{"formula": "La2AcRu", "sg": "P4/mmm", "xc": "ML-DFT-r2SCAN", "reflectivity (550 nm) [%]": 57}